# Learned estimates of DFT results for known or invented materials (not simulated directly)

[ML-r2SCAN+U] KTl2Co2F7 in C2: E_form = -2.33 eV/atom
[ML-r2SCAN meta-GGA] Mn8Cr7SiTc7B7 in Fddd, (013) surface: electron work function = 4.45 eV
[ML-r2SCAN meta-GGA] NiAg2Se(110) surface in Cmcm: electron work function = 4.35 eV
[ML-HSE06 + spin-orbit coupling] junction between Ga0.75In0.25As and Mg0.9375Zn0.0625Se on a (001) Ge substrate (remark: this method failed a lab check): Ec(Zn0.0625Mg0.9375Se) - Ec(In0.25Ga0.75As) = 0.65 eV
[ML-r2SCAN+rVV10] Na4LiCl5 in C2/m, (201) surface: E_vac − E_VBM = 6.97 eV
[ML-r2SCAN, from the Fermi surface] Mg3Ag6In in P2_1/m: mean plasma energy ħω_p = 6.52 eV
[ML-r2SCAN+rVV10] Ca9Sb3N2 in P-3m1: predicted band-gap energy = 0.00 eV
[ML-r2SCAN, quasi-harmonic to first order] BaMgIn9GeC6 in Pmc21: αV/3 at 300 K (r2SCAN) = 10.6 ppm/°C
[ML-HSE06 hybrid DFT] RbIn5S8(91-1) surface in C2/m, from the bulk band edges: E_vac − E_VBM = 6.43 eV
[ML-r2SCAN with hybrid band edges] MgZnO2/Ge stack (remark: a learned potential made the glass; this method failed a lab check): conduction band offset (CBO, MgZnO2 relative to Ge) = 1.01 eV
[an ML model of a dielectric-dependent hybrid + spin-orbit coupling] junction between β-Ga2O3 and β-Ga1.75Al0.25O3 on a (−201) β-AlIn0.25Ga0.75O3 substrate (remark: this method failed a lab check): Ec(β-Al0.25Ga1.75O3) - Ec(β-Ga2O3) = 0.18 eV
[ML-r2SCAN meta-GGA] Y4Pa2RuRh3 in Cmmm: E_form = -0.63 eV/atom
[ML-r2SCAN meta-GGA] a-Ti–Y–O–N (32.1 at.% Ti, 7.5 at.% Y, 30.2 at.% O and 30.2 at.% N) (remark: a learned potential made the glass): dielectric constant κ (static) = 33.1
[ML-r2SCAN meta-GGA] Mg3ZnSe4 in P-43m: r2SCAN high-frequency relative permittivity = 4.66
[ML-r2SCAN meta-GGA] Sr(BrO3)2 in C2/c (remark: without LO-TO splitting): highest Γ-point phonon frequency = 858 cm^-1
[ML-r2SCAN meta-GGA] amorphous As50Ti35Al15 oxide (remark: a learned potential made the glass): per-atom formation energy = -2.45 eV/atom
[ML-r2SCAN meta-GGA] Ta5As8(010) surface in Cmm2: surface formation energy = 0.94 J/m^2
[ML-r2SCAN meta-GGA] TbMg4Co2AgRu2 in R-3m: plasma frequency = 2.99 eV
[ML-r2SCAN with HSE06 band edges] LiY2Sc2AlS8 in P-1, Os-on-Li substitution, Δμ at the growth limit of lowest defect ΔHf (remark: further charges may be stable): formation energy ΔEf with the Fermi level at the center of the bandgap = 1.04 eV
[ML-r2SCAN+rVV10] hexagonal ZnO(0001)B covered by orthorhombic Hf3AlN(021), coincidence cell 3 (remark: this method failed a lab check): interface separation energy = 3.96 J/m^2
[ML-HSE06 hybrid DFT] ZnS2 in Pnnm, As-on-S substitution (remark: further charges may be stable): (0/-) level relative to the valence band maximum = 0.54 eV
[ML-HSE06 hybrid DFT] BeP2 in P-42_1m: ε(0) = 8.3
[ML-HSE06 hybrid DFT] Sr2PdSe in Cmcm: predicted band-gap energy = 0.00 eV
[ML-r2SCAN meta-GGA] double perovskite Sr2GdRuO6 (remark: without LO-TO splitting): highest Γ-point phonon frequency = 738 cm^-1
[ML-r2SCAN+rVV10] a-Sn17.6Ga11.2Zn4.5In4.1O62.6 (remark: a learned potential made the glass): density ρ = 6.23 g/cc
[ML-r2SCAN with HSE06's shift] amorphous Zr46La36Hf18 oxide (remark: a learned potential made the glass; this method failed a lab check): predicted Tauc gap = 5.24 eV
[ML-r2SCAN with HSE06's shift] a-Si23.4Mg14.9O61.7 (remark: a learned potential made the glass; this method failed a lab check): predicted Tauc gap = 6.09 eV
[ML-r2SCAN with HSE06 band edges] WB2 on InAs(110) (remark: this method failed a lab check): φBn = -0.60 eV
[ML-r2SCAN meta-GGA] CaY2HfSn2Se8 in C2/c, 300 K: isotope-pure lattice thermal conductivity (LTC) = 1.11 W m-1 K-1
[ML-r2SCAN+U] Sr2NbMnO6 in R3: mh = 0.75 m_0
[ML-r2SCAN on a learned potential's paths] BaLi2O2 in I4_1/amd, Li vacancy diffusion, ion charge: 1, path: the easiest: barrier height for migration = 0.68 eV
[ML-r2SCAN meta-GGA] FePt6Al in P4/mmm: plasma frequency = 4.36 eV